Surrogate-model predictions for possibly hypothetical materials (not simulated directly)

AgCu2Sc2 (space group Immm) / ML-r²SCAN / C11 143 GPa
In2Ag2Se3S (space group C2), (110) face, from the bulk band edges / ML-HSE06 / electron affinity 4.97 eV
AlTh2C (space group P63/mmc) / ML-r²SCAN / Debye temperature from the first moment of the phonon density of states 341 K
Ni6InSc (space group P63/mmc) / ML-r²SCAN / modulus of elasticity 184 GPa
amorphous 66.7SiO2-19.3B2O3-14Al2O3 (mol%) / ML-r2SCAN+rVV10 (remark: a learned potential made the glass) / bond length (mean) 1.589 Å
MgNaSbS3 (space group P-1) / ML-r²SCAN / C13 16 GPa
MoBaPF5 (space group Pmn21) / ML-HSE06, of the electrons alone, at long wavelengths / Δn 0.340
FrSiBr6 (space group P-1) / ML-r2SCAN+rVV10 / energy offset of the second conduction band from the first 2.30 eV
Ga5NiSc6 (space group Cmmm) / ML-r²SCAN / imaginary part of the dielectric function at 633 nm 22.7
In4Te (space group C2/m) / ML-r2SCAN+rVV10 / mass per unit volume 6.79 g cm⁻³
Y2NdSi3 (space group R-3m) / ML-r²SCAN / phonon free energy F_ph(298 K) -10 meV per atom
VTiCrO6 (space group P42nm) / ML-r²SCAN / C12 202 GPa
Tl2Sc2PuCaO8 (space group Amm2) / ML-r2SCAN+U shifted to the HSE06 gap / photovoltaic efficiency limit of a 0.5 μm film from direct optical transitions 11.5 %
VMnCaS2O10 (space group R3m) / ML-r2SCAN+U / energy offset of the next same-spin conduction band 0.19 eV
Sn5RhHf (space group P4/mmm) / ML-r²SCAN / Debye temperature 173 K
Li3Na3GeBr8 (space group R-3m) / ML-r2SCAN+rVV10 shifted to the HSE06 gap / photovoltaic efficiency limit of a 0.5 μm film from direct optical transitions 0.0 %
Au6Pt37Fe3La2 (space group P42/mcm) / ML-r²SCAN / ρ·λ 13.5 ×10⁻¹⁶ Ω m²
BeInCl (space group I4/mmm) / ML-r2SCAN+rVV10 / energy width ΔE of the hyperbolic window 0.884 eV
Ta2YLaCa4O12 (space group P21), 300 K / ML-r²SCAN / cutoff frequency for 90% of the phonon heat transport 217 cm^-1
AlIrFeTi (space group F-43m) / ML-r²SCAN / K 237 GPa
ZrNaKBr6 (space group P-31m) / ML-r2SCAN+rVV10 / hole effective mass along [001] 5.3 mₑ
NpMnTlSe3 (space group P21/m) / ML-r2SCAN+rVV10 / SOC-corrected formation energy -1.14 eV per atom
Cr2SrK2O8 (space group R-3m) / ML-r²SCAN / C44 19.7 GPa
PdScSb (space group P-62m) / ML-r²SCAN / solar absorptivity of the opaque material 51.2 %